Surrogate-model predictions

monoclinic HfO2, sodium replacing hafnium paired with magnesium replacing hafnium
functional: ML-predicted HSE06
remark: shallow levels aren't counted
(−1/−3) charge transition level above the VBM: 1.64 eV